Rough figures, taken from calculations and perturbed at random

Crystal & System & Functional & Remark & Pair binding energy at total charge -3 [eV] \\
\hline
monoclinic HfO2 & Sr on the Hf site paired with an extra, interstitial Cu atom & approximate HSE06 & the host may rearrange around Sr_Hf–Cu_i(-3) & 0.09 \\